Task: estimate the ML-r2SCAN+rVV10 with HSE06 band edges result for P41212 SiO2(100) on Cmce KO(110).
Answer: valence-band offset (film minus the substrate) -3.44 eV

Task: estimate the ML-PBEsol result for Sc3V4Ge4 (Immm, #71).
Answer: G 73 GPa

Q: What does ML-r2SCAN+rVV10 with HSE06 band edges give for MoTe2(0001) [P63/mmc] covered by GaF3(01-12) [R-3c]?
A: The valence-band offset (film minus the substrate) is -6.68 eV.

Task: estimate the ML-r2SCAN result for SrZnSbBrO3 (P-1).
Answer: m_h* 3.4 m₀

Q: What does ML-r2SCAN give for KZr2Hg2TeS4 (P-3m1, #164)?
A: The free-carrier plasma frequency is 2.42 eV.

Q: What does ML-r2SCAN+rVV10 give for a-Ga24Sb51Se25 (at.%) (remark: a learned potential made the glass)?
A: The mass density is 5.61 g cm⁻³.

Task: estimate the ML-r2SCAN+rVV10 result for Sc3AsS3 (Pm-3m).
Answer: B_0 90 GPa

Q: What does ML-r2SCAN+rVV10 give for CuGaSnSe4 (I-4, #82)?
A: The average lattice thermal conductivity κ_L at 300 K without isotope scattering (Boltzmann transport equation, r2SCAN) is 5.8 W/(m K).

Task: estimate the ML-r2SCAN+rVV10 with HSE06 band edges result for monolayer GeSe on Os(10-10) (remark: this method failed a lab check).
Answer: electron injection barrier 0.76 eV

Task: estimate the ML-HSE06 + spin-orbit coupling result for the Si0.15625Ge0.84375/Si heterojunction, coherently strained to (110)-oriented Ge (remark: this method failed a lab check).
Answer: conduction-band offset (second layer minus the first layer) -0.45 eV

Task: estimate the ML-r2SCAN result for LaYBiSbSe6 (Cc, #9).
Answer: electronic part of the relative permittivity at the r²SCAN level 10.2

Q: What does ML-r2SCAN give for the (10-10) surface of TiGa2 (P6222)?
A: The workfunction is 4.14 eV.

Task: estimate the ML-r2SCAN+rVV10 result for Sr4Th2Si6CO18 (P42/m).
Answer: G 51 GPa

Task: estimate the ML-r2SCAN result for Zr3Sc10P14Pd2 (P-3m1, #164).
Answer: B_0 110 GPa

Task: estimate the ML-r2SCAN result for Ni2In3 in contact with InGaP2(110).
Answer: interfacial energy σ 0.83 J/m^2

Task: estimate the ML-HSE06 result for interstitial P in GaInP2 (R3m) (remark: further charges may be stable).
Answer: (0/-1) CTL above the VBM 1.07 eV

Q: What does ML-r2SCAN give for Sr6PdAu2N (P21/c)?
A: The G is 15.7 GPa.

Q: What does ML-r2SCAN+rVV10 give for Cr(110) on Sc2Si2O7(111) (thortveitite structure) (remark: this method failed a lab check)?
A: The work of interfacial separation per unit area is 1.67 J/m^2.

Task: estimate the ML-r2SCAN result for amorphous Ti47Mo18B35 alloy (at.%) (remark: a learned potential made the glass; the modulus is about 15% above a fully relaxed glass's).
Answer: elastic modulus 194 GPa

Q: What does ML-PBEsol give for Ta2Al4TcIr13 (Cm, #8)?
A: The B_0 is 305 GPa.

Q: What does ML-r2SCAN give for Ba2MnSe4 (Pm, #6)?
A: The B_0 is 31.7 GPa.

Q: What does ML-r2SCAN give for Mg5Rh2Pd (P4mm)?
A: The G is 44.3 GPa.

Task: estimate the ML-r2SCAN result for VGe2 in contact with CdZnTe2(001).
Answer: interfacial energy σ 1.10 J/m^2

Task: estimate the ML-r2SCAN result for Pd2Ba3Bi4 (P3m1, #156).
Answer: predicted VBM–CBM gap 0.00 eV